# ML estimates for possibly hypothetical materials (not calculations)

We ran ML-r2SCAN on O6Pd2Sb (#136) and found that its formation energy is -0.87 eV/atom.
We ran ML-r2SCAN on Tl3CdPt6 (C2/m) and found that its formation energy is -0.16 eV/atom.